Estimated by a model fitted to DFT

Q: What does ML-predicted r2SCAN meta-GGA give for V_{C}-mediated Te_{C} diffusion in diamond-cubic C (1- charge state)?
A: The migration barrier is 10.02 eV.